Values estimated by a neural network for known or invented materials:

crystal & space group & case & method & migration energy ΔE$_m$ [eV] \\
\hline
Y$_2$SnS$_4$ & R$\bar{3}$m & interstitial S diffusion, path: the easiest & ML-r2SCAN on a learned potential's paths & 0.81 \\
WNi3Cu2 & P21/m & Cu migration by the interstitial mechanism, path: the easiest & ML-r2SCAN on a learned potential's paths & 0.29 \\
Mg2W3O8 & P63mc & Mg migration by the vacancy mechanism, charge: 2, path: the easiest & ML-r2SCAN+U on a learned potential's paths & 1.23 \\
Cs$_2$Ti$_6$O$_{13}$ & C2/m & O diffusion via vacancies, ion charge: -2, path: the easiest & ML-HSE06 on a learned potential's paths & 0.83 \\
yttrium orthotantalate & P2/c & Y diffusion via vacancies, ion charge: 3, path: the easiest & ML-r2SCAN on a learned potential's paths & 2.60 \\
In$_2$GaAs$_3$ & I$\bar{4}$m2 & Ga diffusion via vacancies, ion charge: 2, path: the easiest & ML-HSE06 on a learned potential's paths & 1.89 \\
AgYSe$_2$O$_8$ & I$\bar{4}$m2 & Ag diffusion via vacancies, ion charge: 1, path: the easiest & ML-r2SCAN on a learned potential's paths & 1.13 \\
Nb$_6$RuPt & Pm$\bar{3}$ & interstitial Pt diffusion, path: the easiest & ML-r2SCAN on a learned potential's paths & 1.04 \\
Ni$_3$Zn$_2$Ge & P$\bar{3}$m1 & Ge diffusion via vacancies, path: the easiest & ML-r2SCAN on a learned potential's paths & 0.91 \\
Li3CuWO5 & Fm-3m & Cu migration by the vacancy mechanism, charge: 2, path: the easiest & ML-HSE06 on a learned potential's paths & 0.78 \\
Na$_2$AgMoCl$_6$ & P$\bar{3}$1c & Cl diffusion via vacancies, ion charge: -1, path: the easiest & ML-HSE06 on a learned potential's paths & 0.49 \\
calcium magnesium tungstate & P2$_1$/c & O diffusion via vacancies, ion charge: -2, path: the easiest & ML-HSE06 on a learned potential's paths & 1.31 \\
Tl$_3$AsS$_3$ & R3m & As diffusion via vacancies, ion charge: 2, path: the easiest & ML-HSE06 on a learned potential's paths & 0.74 \\
C$_8$H$_9$IO$_2$ & Cmc2$_1$ & interstitial H diffusion, ion charge: 2, path: the easiest & ML-HSE06 on a learned potential's paths & 0.45 \\
Ta$_8$FeTe$_6$Se$_2$ & P3m1 & Se diffusion via vacancies, path: the easiest & ML-r2SCAN on a learned potential's paths & 2.78 \\
Pb$_2$Ti$_3$Se$_8$ & C2/m & Se diffusion via vacancies, ion charge: -2, path: the easiest & ML-r2SCAN+rVV10 on a learned potential's paths & 0.89 \\